| Crystal | Space group | Theory | Phonon-limited resistivity at 300 K [μΩ cm] |
|---|---|---|---|
| NiAs$_{2}$PdRh | I4/mmm | ML-r²SCAN | 30.0 |
| WRh3 | P63/mmc | ML-r²SCAN | 20.7 |
| TiIn$_{3}$Sb$_{3}$As$_{9}$ | R3m | ML-r²SCAN | 126 |
| strontium boride (SrB$_{6}$) | Pm$\bar{3}$m | ML-r²SCAN | 14.6 |
| MgCuGe | F-43m | ML-r²SCAN | 6.8 |
| TbFAu | P-62m | ML-r²SCAN | 55 |
| CaZnBi | P63/mmc | ML-PBEsol with spin–orbit coupling | 60 |
| Y2GaSn | Amm2 | ML-r²SCAN | 38.4 |